{"formula": "Sr2PdPt4O3", "sg": "P-4m2", "xc": "ML-r2SCAN", "formation energy [eV/atom]": -1.14}
{"formula": "hexagonal ErAuSn intermetallic", "sg": "P-62m", "xc": "ML-r2SCAN", "formation energy [eV/atom]": -0.83}
{"formula": "tetragonal manganese cobalt aluminum nitride MnCo2AlN", "sg": "P4/mmm", "xc": "ML-r2SCAN", "formation energy [eV/atom]": -0.31}
{"formula": "trigonal GaRh12P11Au12", "sg": "P3", "xc": "ML-r²SCAN+rVV10", "formation energy [eV/atom]": -0.42}
{"formula": "rhombohedral cadmium silver telluride CdAg8Te6", "sg": "R-3", "xc": "ML-r²SCAN+rVV10", "formation energy [eV/atom]": -0.06}
{"formula": "monoclinic Y2S2Se", "sg": "C2/c", "xc": "ML-r2SCAN", "formation energy [eV/atom]": -2.33}
{"formula": "tetragonal calcium palladium oxide CaPdO2", "sg": "P42/mmc", "xc": "ML-r2SCAN", "formation energy [eV/atom]": -1.85}
{"formula": "rhombohedral Si6H9PO6", "sg": "R3c", "xc": "ML-r2SCAN", "formation energy [eV/atom]": -1.22}
{"formula": "triclinic magnesium manganese tungsten selenide Mg2MnW18Se24", "sg": "P-1", "xc": "ML-r2SCAN", "formation energy [eV/atom]": -0.49}
{"formula": "Sm2Pt6As3", "sg": "I41/amd", "xc": "ML-r2SCAN", "formation energy [eV/atom]": -0.92}
{"formula": "orthorhombic neodymium yttrium oxide NdY3O6", "sg": "Pbcn", "xc": "ML-r2SCAN", "formation energy [eV/atom]": -3.79}
{"formula": "monoclinic francium mercury zinc fluoride Fr3Hg2ZnF9", "sg": "P21", "xc": "ML-r2SCAN", "formation energy [eV/atom]": -2.35}
{"formula": "tetragonal tungsten molybdenum oxide WMo2O7", "sg": "P4/mbm", "xc": "ML-r²SCAN+rVV10", "formation energy [eV/atom]": -2.11}
{"formula": "trigonal Sc4Zn16Fe3Co intermetallic", "sg": "P-3m1", "xc": "ML-r2SCAN", "formation energy [eV/atom]": -0.19}
{"formula": "monoclinic aluminum tungsten nitride AlWN3", "sg": "P21", "xc": "ML-r2SCAN", "formation energy [eV/atom]": -0.76}
{"formula": "orthorhombic niobium chromium nickel sulfide Nb8Cr13NiS32", "sg": "Ibam", "xc": "ML-r2SCAN", "formation energy [eV/atom]": -1.07}